Formula & Symmetry & System & Method & Remark & Result \\
\hline
Bi$_2$LaSr$_2$SbO$_9$(010) slab & C2/c & from the bulk band edges & ML-DFT (r2SCAN) & - & ionisation energy 4.61 eV \\
SrZrN2 & R-3m & interstitial Zr, in the growth that favours it most & ML-r2SCAN with HSE06 band edges & further charges may be stable & formation energy with the Fermi level at midgap 2.75 eV \\
HgZnS2 & P-4m2 & Al on Zn's site, in the growth that favours it most & ML-r2SCAN with HSE06 band edges & further charges may be stable & formation energy with the Fermi level at midgap -0.32 eV \\
YInV$_2$O$_8$ & I-4m2 & 300 K & ML-DFT (r2SCAN) & - & lattice thermal conductivity κ$_{pure}$ of isotopically pure material 3.7 W m⁻¹ K⁻¹ \\
Ir(001) on WC-ended W2C(110) (ζ-Fe2N structure) & - & - & ML-r2SCAN+rVV10 & this method failed a lab check & W$_{sep}$ 5.40 J/m2 \\
GaMn$_3$C(111) slab & Im-3m & - & an ML model of the study of adsorption in HSE06 (starting from r2SCAN's structures) & - & adsorption energy E$_{ads}$ of F at the HSE06 level -1.02 eV \\
a-SiZrBON (20.6 at.% Si, 7.8 at.% Zr, 7.1 at.% B, 58 at.% O and 6.4 at.% N) & - & - & ML-r2SCAN+rVV10 & a learned potential made the glass & mass per unit volume 2.91 g/cm^3 \\
AuSr$_4$N$_2$(010) slab & Cmcm & - & ML-r2SCAN+rVV10 & - & work function Φ 2.92 eV \\
GaAs0.0625Sb0.9375/Al0.625Ga0.375As0.4375Sb0.5625 on GaSb(001) & - & - & ML-HSE06 + spin-orbit coupling & this method failed a lab check & conduction band discontinuity ΔE$_c$ (positive if higher in Al$_{0.625}$Ga$_{0.375}$As$_{0.4375}$Sb$_{0.5625}$) 0.29 eV \\
CuAu(101) on LaPO4(010) (monazite structure) & - & - & ML-r2SCAN+rVV10 with HSE06 band edges & - & n-type Schottky barrier 3.97 eV \\
Mg$_3$Rb$_4$H$_{10}$ & Cmce & - & ML-DFT (r2SCAN) & - & average electron effective mass 0.68 mₑ \\
CaGe on ZnTe(110) & - & - & ML-r2SCAN with HSE06 band edges & this method failed a lab check & n-type Schottky barrier 0.61 eV \\
Ta$_4$C$_3$N & P6$_3$/mmc & neutral N-site vacancy (V$_{\mathrm{N}}$), nitrogen chemical potential at its upper limit & ML-DFT (r2SCAN) & - & energy of formation 2.09 eV \\
Fe$_2$MnO$_4$ & R-3 & interstitial Mn (Mn$_{\mathrm{i}}$), at the defect's most favorable μ limit & ML-r2SCAN with HSE06 band edges & further charges may be stable & formation energy with the Fermi level at midgap 1.50 eV \\
PtCuSr$_2$Si$_6$ & C2/m & - & ML-DFT (r2SCAN) & - & plasma frequency 3.60 eV \\
Sr2GeTe2S2 & P21/m & - & ML-r2SCAN and r2SCAN+rVV10 & - & static dielectric constant ε$_0$ 14.1 \\
In$_x$Ga$_{1-x}$As (x = 0.9375)–GaAs$_{1-x}$Sb$_x$ (x = 0.125) heterointerface, coherently strained to (001)-oriented InP & - & - & ML-HSE06 + spin-orbit coupling & this method failed a lab check & conduction band discontinuity ΔE$_c$ (positive if higher in GaAs$_{0.875}$Sb$_{0.125}$) 0.35 eV \\
LiNbFe2P2 & P21/m & - & ML-DFT (r2SCAN) & - & shear elastic modulus 76 GPa \\
BaHf$_x$Ti$_{1-x}$O$_3$ (x = 0.25)–LaScO$_3$ heterointerface, coherently strained to (001)-oriented KTaO$_3$ & - & - & an ML model of a dielectric-dependent hybrid + spin-orbit coupling & this method failed a lab check & conduction band discontinuity ΔE$_c$ (positive if higher in LaScO$_3$) 2.80 eV \\
RbAgCl3 & C2/m & - & ML-r2SCAN+U and HSE06 & - & optical dielectric constant 5.15 \\
Ga5GeSi2 & Fmmm & (001) surface & ML-DFT (r2SCAN) & - & work function Φ 4.43 eV \\
Ga$_8$Ti$_8$TaN$_8$(101) slab & Fmmm & - & ML-DFT (r2SCAN) & - & work function Φ 3.71 eV \\
amorphous silicon magnesium oxide (Si$_{0.9}$Mg$_{0.1}$O$_{1.9}$) & - & - & ML-DFT (r2SCAN) & a learned potential made the glass & formation energy per atom (ΔE$_f$) -2.91 eV/atom \\
Sr$_x$Pb$_{1-x}$ZrO$_3$ (x = 0.5)–Ba$_x$Ca$_{1-x}$HfO$_3$ (x = 0.5) heterointerface, coherently strained to (001)-oriented BaZrO$_3$ & - & - & an ML model of a dielectric-dependent hybrid + spin-orbit coupling & this method failed a lab check & valence band discontinuity ΔE$_v$ (positive if higher in Sr$_{0.5}$Pb$_{0.5}$ZrO$_3$) 1.11 eV \\
MgAlSi & P-62m & - & ML-DFT (r2SCAN) & - & bulk modulus 73 GPa \\
AlCa$_2$LiAs$_2$Se & P2/m & neutral Se-site vacancy (V$_{\mathrm{Se}}$), selenium chemical potential at its upper limit & ML-DFT (r2SCAN) & - & energy of formation 5.18 eV \\
Fe-P-W-Cr amorphous alloy (19 at.% P, 12 at.% W and 6 at.% Cr, balance Fe) & - & - & ML-DFT (r2SCAN) & a learned potential made the glass & formation energy per atom (E$_{form}$) 0.00 eV/atom \\
MgRuLaH$_2$(0001) slab & P6$_3$/mmc & - & ML-RPBE & - & RPBE ΔE$_{ads}$(*N) -0.51 eV \\
interface between crystalline NbTc and a-HfSiO$_4$ & - & - & ML-DFT (r2SCAN) & a learned potential made the glass; this method failed a lab check & effective work function 4.25 eV \\
WLa$_2$CaO$_7$ & P2$_1$/c & - & ML-DFT (r2SCAN) & - & average electron effective mass 3.8 mₑ \\
Ti2NiB3 & Cmcm & - & ML-DFT (r2SCAN) & - & ρ(300 K) 22.9 μΩ cm \\
Al-terminated LiAlO$_2$(101) (γ-LiAlO2 type) with a Bi(0001) overlayer & - & - & ML-r2SCAN+rVV10 & this method failed a lab check & W$_{sep}$ 0.38 J/m2 \\